Task: estimate the ML-HSE06 result for a Sn_Ba center in Ba15CaO32Sn8 (Cm) (remark: further charges may be stable).
Answer: (1+/0) donor level above the valence band 1.93 eV

Q: What does ML-r2SCAN with HSE06 band edges give for a Ni_Mg center in Mg3MoN4 (Pmn21) (remark: further charges may be stable)?
A: The (1+/0) donor level above the valence band is 1.21 eV.

Q: What does ML-r2SCAN with HSE06 band edges give for a Eu_Sr center in B2S6Sr3 (C2/c) (remark: further charges may be stable)?
A: The (1+/0) donor level above the valence band is 0.83 eV.

Q: What does ML-r2SCAN+rVV10 with HSE06 band edges give for a Sn_Bi center in BiOCl (bismuthyl chloride) (P4/nmm) (remark: further charges may be stable)?
A: The (1+/0) donor level above the valence band is 1.91 eV.

Q: What does ML-r2SCAN+rVV10 with HSE06 band edges give for a Na_Al center in AlNaS2 (P-4m2) (remark: further charges may be stable)?
A: The (1+/0) donor level above the valence band is 0.71 eV.

Q: What does ML-r2SCAN with HSE06 band edges give for S on C's site in C22H24S2 (P-1) (remark: further charges may be stable)?
A: The (1+/0) donor level above the valence band is 0.26 eV.

Task: estimate the ML-r2SCAN with HSE06 band edges result for a Ta_Si center in Ba3O26Si4Ta6 (P-62m) (remark: further charges may be stable).
Answer: (1+/0) donor level above the valence band 4.54 eV

Q: What does ML-r2SCAN+rVV10 with HSE06 band edges give for an As_Ge center in GeMgSb2 (I-42d) (remark: further charges may be stable)?
A: The (1+/0) donor level above the valence band is 0.59 eV.

Q: What does ML-HSE06 give for a Br_O center in Bi2BrDyO4 (P4/mmm) (remark: further charges may be stable; 4f levels left out)?
A: The (1+/0) donor level above the valence band is 2.39 eV.

Q: What does ML-DD-RSH-CAM give for a Cl_S center in PtS2 (platinum(IV) sulfide) (R-3m) (remark: further charges may be stable)?
A: The (1+/0) donor level above the valence band is 1.22 eV.

Task: estimate the ML-DD-RSH-CAM result for Si on Hf's site in HfSi2O6 (C2/c) (remark: further charges may be stable).
Answer: (1+/0) donor level above the valence band 2.41 eV

Q: What does ML-HSE06 give for a Li_i center in orthorhombic dicalcium stannide (remark: further charges may be stable)?
A: The (1+/0) donor level above the valence band is 0.37 eV.